Estimates, from a fitted model

Columns: ML-estimated zero-frequency dielectric constant; ML-estimated hardness [gigapascals]
AsCo₂MnO₇ is 9.6 6.9
NiO₈Sm₄Zn is 21.0 9
CeFeO₃ is 28.3 8
EuCr₀.₉₆As₀.₀₄O₃ is 19.7 13
HgIn₂Se₄TeZn is 12.5 1.5
Ca4PrAl3S10 is 12.6 3.4
Ag₂CO₉Tl₄ is 18.2 2.7
Gd₂GeNiO₆ (P2₁/c) is 17.5 9